Machine-learning estimates, not calculations

## Im-3m Li(100) on I4/mcm Ba3SiO5(001)
ML-estimated r2SCAN+rVV10 results
remark: this method failed a lab check: work of separation
ideal work of separation (W_sep): 0.87 J/m^2

## NbP(101)/TaN(11-20) (P-6m2) interface
ML-estimated r2SCAN+rVV10 results
ideal work of separation (W_sep): 3.16 J/m^2

## ScPt(111)/PtAl(111) interface
ML-estimated r2SCAN+rVV10 results
ideal work of separation (W_sep): 3.42 J/m^2

## Li(110)/CaWO4(101) interface
ML-estimated r2SCAN+rVV10 results
remark: this method failed a lab check: work of separation
ideal work of separation (W_sep): 1.03 J/m^2

## WB(001)/PaAs(100) interface
ML-estimated r2SCAN+rVV10 results
ideal work of separation (W_sep): 2.56 J/m^2

## I4/mcm Fe2B(001) on P-3m1 MgI2(0001)
ML-estimated r2SCAN+rVV10 results
remark: this method failed a lab check: work of separation
ideal work of separation (W_sep): 0.25 J/m^2

## Sb2Te(0001)/Ti5Al2C3(0001) interface
ML-estimated r2SCAN+rVV10 results
ideal work of separation (W_sep): 2.54 J/m^2

## hexagonal NbN(10-11)/MoP2(010) interface
ML-estimated r2SCAN+rVV10 results
ideal work of separation (W_sep): 2.58 J/m^2